# Machine-learning estimates (not calculations)

With ML-RPBE, we obtain for the (105) Rh₆PdNi₇CaSe₉ surface (Imm2, no. 44) an Ead of H using RPBE of -0.3 eV.

With an ML model of the study of adsorption in HSE06+D4 (starting from r2SCAN's structures), we obtain for the (110) Ti₂Si₂O₇ surface (C2/m, no. 12) a HSE06-D4 adsorption energy of OH of -0.7 eV.

Calculations on the (100) Ru₄Zr₂Y₃ surface (P4bm, no. 100) with ML-RPBE yield a CO adsorption energy (RPBE) of -2.4 eV.

With ML-r2SCAN meta-GGA, we obtain for the (001) RuLiSb surface (P4/nmm, no. 129) a r2SCAN-calculated hydrogen adsorption energy ΔE_H of 0.3 eV.

With ML-RPBE, we obtain for the (010) Mg₂CdTe₃ surface (Cc, no. 9) an Ead of H using RPBE of 1.6 eV.

Calculations on the (301) surface of Y3Mg2InCo5B4 (I4/mmm) with ML-r2SCAN meta-GGA yield a r2SCAN-calculated hydrogen adsorption energy ΔE_H of -1.0 eV.

With ML-RPBE, we obtain for the (001) AgRh₃B₃ surface (I4mm, no. 107) an Ead of O using RPBE of 0.9 eV.

With an ML model of the study of adsorption in HSE06 (starting from r2SCAN+rVV10's structures), we obtain for the (101) Al₄Zr₇AgTi₄ surface (P-42m, no. 111) a CO adsorption energy (HSE06) of -3.4 eV.

With ML-RPBE, we obtain for the (001) AlCaB₇ surface (I4/mmm, no. 139) an Ead of O using RPBE of -2.0 eV.

With ML-RPBE, we obtain for the (210) CeP₂ surface (Pnma, no. 62) an Ead of N using RPBE of -0.1 eV.

With ML-RPBE, we obtain for the (100) surface of Ge2WO4(IO3)2 (C2/c) an Ead of H using RPBE of 0.1 eV.

Calculations on the (10-14) CrV₂N surface (R-3m, no. 166) with ML-RPBE yield an Ead of Cl using RPBE of -2.1 eV.

With ML-RPBE, we obtain for the (0001) surface of SrMgSe2 (R-3m) an Ead of O using RPBE of 1.6 eV.

Calculations on the (110) CuCoSc₂ surface (Fm-3m, no. 225) with ML-RPBE yield an Ead of N using RPBE of -1.7 eV.

Calculations on the (001) IrGa₅As₃ surface (Amm2, no. 38) with ML-BEEF-vdW, on RPBE's structures yield an E_ads of OH (BEEF-vdW) of -0.4 eV.

Calculations on the (0001) WRhC surface (P6₃/mmc, no. 194) with ML-BEEF-vdW, on RPBE's structures yield a H adsorption energy (BEEF-vdW) of -0.4 eV.

Calculations on the (111) Zn₃Ru surface (Pm-3m, no. 221) with ML-RPBE yield an Ead of H using RPBE of -0.4 eV.

Calculations on the (221) Pt₅Ni₄Fe₂₅Ti₃ surface (Cmmm, no. 65) with ML-RPBE yield an Ead of O using RPBE of -1.4 eV.

Calculations on the (110) Al₃CdLiSb₄ surface (P-1, no. 2) with an ML model of the study of adsorption in HSE06+D4 (starting from r2SCAN's structures) yield an adsorption energy of sulfur from HSE06 with the D4 dispersion correction of -0.9 eV.

Calculations on the (041) TaSi₂ surface (Cmcm, no. 63) with ML-RPBE yield an Ead of H using RPBE of -0.2 eV.

With ML-RPBE, we obtain for the (010) Ba₆Sb₂N surface (Cmmm, no. 65) an Ead of H using RPBE of -0.6 eV.

Calculations on the (213) Pd₃Li₄ surface (I4/mmm, no. 139) with ML-RPBE yield an Ead of H using RPBE of -0.4 eV.

Calculations on the (100) surface of W3Mo3Re2Si16 (Pmmm) with ML-RPBE yield a CO adsorption energy (RPBE) of -1.6 eV.

Calculations on the (100) chalcopyrite InAgTe₂ surface with ML-RPBE yield a CO adsorption energy (RPBE) of 0.1 eV.

Calculations on the (0001) Ga₃MoTb₂ surface (R-3m, no. 166) with ML-r2SCAN meta-GGA yield a r2SCAN-calculated hydrogen adsorption energy ΔE_H of -0.7 eV.

With ML-RPBE, we obtain for the (01-14) Zn₅AuTm₆ surface (P-3m1, no. 164) an Ead of H using RPBE of -0.6 eV.

Calculations on the (111) surface of PbSi3 (P-4m2) with ML-RPBE yield an Ead of H using RPBE of -0.5 eV.

With ML-r2SCAN meta-GGA, we obtain for the (111) Sn₃Ti surface (Cmce, no. 64) a r2SCAN-calculated sulfur adsorption energy ΔE_S of -1.7 eV.

With an ML model of the study of adsorption in HSE06 (starting from r2SCAN's structures), we obtain for the (20-1) WVZn₂RbO₈ surface (P2₁/c, no. 14) a H₂O adsorption energy (HSE06) of -0.8 eV.

Calculations on the (116) Pt₂Ni surface (I4₁/amd, no. 141) with ML-r2SCAN meta-GGA yield a r2SCAN-calculated adsorption energy E_ads for NH₃ of -1.1 eV.

With ML-r2SCAN meta-GGA, we obtain for the (100) Ru₃NiLa surface (Cmmm, no. 65) a r2SCAN-calculated hydrogen adsorption energy ΔE_H of -0.9 eV.

Calculations on the (10-12) Sn₂AgCoSc₂ surface (P3m1, no. 156) with an ML model of the study of adsorption in HSE06+D4 (starting from r2SCAN's structures) yield an adsorption energy of hydrogen from HSE06 with the D4 dispersion correction of -1.0 eV.